Task: estimate the ML-r2SCAN meta-GGA result for nickel cobalt sulfide (NiCo2S4) (space group C2/m).
Answer: resistivity × MFP along the best axis 31.2 ×10⁻¹⁶ Ω m²

Task: estimate the ML-r2SCAN meta-GGA result for MgHf2Zn6 (space group P6/mmm).
Answer: resistivity × MFP along the best axis 9.8 ×10⁻¹⁶ Ω m²

Q: What does ML-r2SCAN meta-GGA give for the Mg-Zn-Sn compound Mg9Zn2Sn (space group P4/mmm)?
A: The resistivity × MFP along the best axis is 10.6 ×10⁻¹⁶ Ω m².

Task: estimate the ML-r2SCAN meta-GGA result for RhCr3Ti6 (space group P-1).
Answer: resistivity × MFP along the best axis 18.4 ×10⁻¹⁶ Ω m²